Estimated by a model fitted to DFT

According to ML-r²SCAN+rVV10, a film of Mg2Sn (111) on Bi2Te2Se (0001) has a work of separation of 0.45 J/m².

At the ML-r²SCAN+rVV10 level, Pm-3m FeNi3(100) on Fm-3m TaC(100) shows a work of separation of 3.31 J/m².

According to ML-r²SCAN+rVV10, a film of Bi2O3 (010) on rhombohedral Ga2O3 (01-12) has a work of separation of 0.61 J/m².

According to ML-r²SCAN+rVV10, a film of trigonal La2O3 (01-11) on InSe (0001) (P-6m2) has a work of separation of 0.38 J/m².

At the ML-r²SCAN+rVV10 level, a film of V2AlC (0001) on rhombohedral Ga2O3 (0001) (remark: this method failed a lab check: work of separation) shows a work of separation of 3.41 J/m².

According to ML-r²SCAN+rVV10, Cmcm DyCl3(001) on Fm-3m NaCl(110) has a work of separation of 0.18 J/m².

At the ML-r²SCAN+rVV10 level, Fddd RuAl2(101) on P3221 SiO2(10-10) shows a work of separation of 2.72 J/m².

According to ML-r²SCAN+rVV10, a film of GeSb2Te4 (0001) on Ge2Sb2Te5 (0001) has a work of separation of 0.33 J/m².